Surrogate-model predictions

With ML-estimated r2SCAN+rVV10, we obtain for pyrite-type PtAs2(110) on a cubic MgAl2O4(110) substrate an ideal work of separation of 1.15 J m-2. With ML-estimated r2SCAN+rVV10, we obtain for Fm-3m AgBr(110) on F-43m ScAuSn(110) an ideal work of separation of 1.34 J m-2. With ML-estimated r2SCAN+rVV10, we obtain for tetragonal InGaP2(100) [zincblende (110)] on an orthorhombic AlGaN2(100) [wurtzite (11-20)] substrate an ideal work of separation of 1.34 J m-2. With ML-estimated r2SCAN+rVV10, we obtain for P-3m1 MgI2(01-11) on Fm-3m Li2S(110) an ideal work of separation of 0.48 J m-2. Calculations on Al3Sc(111) on OsB2(210) (ruthenium diboride structure) with ML-estimated r2SCAN+rVV10 (remark: this method has passed no lab check, and failed one on pairs that react) yield an ideal work of separation of 2.97 J m-2. With ML-estimated r2SCAN+rVV10, we obtain for cubic LaRh2(100) on a cubic BeSe(100) substrate (remark: this method failed a lab check: work of separation) an ideal work of separation of 2.29 J m-2. Calculations on P-6m2 ZrTe(11-20) on Fm-3m KBr(100) with ML-estimated r2SCAN+rVV10 (remark: this method failed a lab check: work of separation) yield an ideal work of separation of 0.33 J m-2. With ML-estimated r2SCAN+rVV10, we obtain for hexagonal Tm(0001) on a hexagonal Dy(0001) substrate an ideal work of separation of 2.4 J m-2. Calculations on tetragonal TiAl(101) on a cubic Rb2Se(110) substrate with ML-estimated r2SCAN+rVV10 (remark: this method failed a lab check: work of separation) yield an ideal work of separation of 0.81 J m-2. With ML-estimated r2SCAN+rVV10, we obtain for monoclinic InTaO4(010) on a cubic BaSnO3(110) substrate an ideal work of separation of 1.28 J m-2. With ML-estimated r2SCAN+rVV10, we obtain for tetragonal TiAl3(112) on a rhombohedral BaGeF6(01-12) substrate (remark: this method failed a lab check: work of separation) an ideal work of separation of 0.68 J m-2. Calculations on trigonal Ag2F(01-11) on an enargite-type Cu3PSe4(010) substrate with ML-estimated r2SCAN+rVV10 (remark: this method failed a lab check: work of separation) yield an ideal work of separation of 0.78 J m-2. With ML-estimated r2SCAN+rVV10, we obtain for I4/mcm Hf2Ge(112) on P63/mmc Dy(10-10) an ideal work of separation of 2.79 J m-2. With ML-estimated r2SCAN+rVV10, we obtain for hexagonal Pm(0001) on an InSe(0001) [P-6m2] substrate (remark: this method failed a lab check: work of separation) an ideal work of separation of 1.88 J m-2. Calculations on Im-3m Na(111) on Fm-3m TaN(100) with ML-estimated r2SCAN+rVV10 yield an ideal work of separation of 0.64 J m-2. Calculations on TaN(10-10) [P-6m2] on a cubic SrF2(110) substrate with ML-estimated r2SCAN+rVV10 (remark: this method failed a lab check: work of separation) yield an ideal work of separation of 0.51 J m-2. With ML-estimated r2SCAN+rVV10, we obtain for cubic ZrB12(100) on a trigonal BaSb2O6(10-12) substrate (remark: this method failed a lab check: work of separation) an ideal work of separation of 2.17 J m-2. Calculations on Al3Sc(111) deposited on YSi(111) (CrB structure) with ML-estimated r2SCAN+rVV10 (remark: this method has passed no lab check, and failed one on pairs that react) yield an ideal work of separation of 1.99 J m-2. Calculations on trigonal Ag2BaS2(10-11) on a hexagonal Na3P(0001) substrate with ML-estimated r2SCAN+rVV10 yield an ideal work of separation of 0.78 J m-2. With ML-estimated r2SCAN+rVV10, we obtain for hexagonal Zr5Al3C(10-10) on a hexagonal MoC(10-10) substrate an ideal work of separation of 4.55 J m-2. With ML-estimated r2SCAN+rVV10, we obtain for pyrochlore Bi2Ir2O7(100) on a tetragonal ZrSiS(001) substrate an ideal work of separation of 0.87 J m-2. With ML-estimated r2SCAN+rVV10, we obtain for orthorhombic Nb3B4(001) on a rhombohedral ScCl3(0001) substrate (remark: this method failed a lab check: work of separation) an ideal work of separation of 0.61 J m-2. Calculations on tetragonal MoO2(100) on a hexagonal Zr(0001) substrate with ML-estimated r2SCAN+rVV10 yield an ideal work of separation of 3.96 J m-2. With ML-estimated r2SCAN+rVV10, we obtain for orthorhombic ScSi(010) on a body-centered cubic Na(100) substrate an ideal work of separation of 0.74 J m-2.